Machine-learning estimates, not calculations

With estimated r2SCAN+rVV10, we obtain for the cubic V3Si(110)/orthorhombic Ag2SiO3(010) interface (remark: this method failed a lab check: work of separation) a work of separation of 3.21 J m-2.